Estimates from a network trained on simulations for real and hypothetical materials (not first-principles results):

Pt3In/β-Ga2O3 (100) stack; ML-r²SCAN with HSE06 band edges (remark: this method failed a lab check); φBn: 0.65 eV
Zr5Si3 on c-BN(110); ML-r²SCAN with HSE06 band edges (remark: this method failed a lab check); φBn: 2.92 eV
Mo2B on CdSe(10-10); ML-r²SCAN with HSE06 band edges (remark: this method failed a lab check); φBn: -0.21 eV
TaRu/gallium phosphide (110) stack; ML-r²SCAN with HSE06 band edges (remark: this method failed a lab check); φBn: 1.18 eV
VPt/3C-SiC (110) stack; ML-r²SCAN with HSE06 band edges (remark: this method failed a lab check); φBn: 0.66 eV
Pt2Sn3/3C-SiC (110) stack; ML-r²SCAN with HSE06 band edges (remark: this method failed a lab check); φBn: 0.69 eV
AuGa2/SiGe (001) stack; ML-r²SCAN with HSE06 band edges (remark: this method failed a lab check); φBn: 0.83 eV
ScGa/germanium (110) stack; ML-r²SCAN with HSE06 band edges (remark: this method failed a lab check); φBn: 0.45 eV
LaIr2/silicon (001) stack, with segregated H; ML-r²SCAN with HSE06 band edges (remark: this method failed a lab check); φBn: 0.50 eV
IrSn2/silicon (111) stack; ML-r²SCAN with HSE06 band edges (remark: this method failed a lab check); φBn: 0.69 eV
YIr2 on InGaAs2(110); ML-r²SCAN with HSE06 band edges (remark: this method failed a lab check); φBn: -0.18 eV
CuAl/silicon (001) stack; ML-r²SCAN with HSE06 band edges (remark: this method failed a lab check); φBn: 0.51 eV